ML-r2SCAN with HSE06's shift predicts that glassy Zr-Sr-O-N (cation ratio Zr:Sr = 93:7, N/(N+O) = 0.41) (remark: a learned potential made the glass; this method failed a lab check) has an estimated Tauc bandgap Eg of 3.15 eV.

ML-r2SCAN+rVV10 predicts that Re4Xe3O10F14 (P-1, triclinic) has an effective mass (holes) of 17.4 mₑ.

ML-r2SCAN+rVV10 with HSE06 band edges predicts that monolayer Sb2Te3 on Pt3Sn(111) (remark: this method failed a lab check) has a Schottky barrier height for electrons of -0.02 eV.

ML-r²SCAN predicts that Ba2Pd3Zn5 (Ibam) has a formation enthalpy of -0.47 eV atom⁻¹.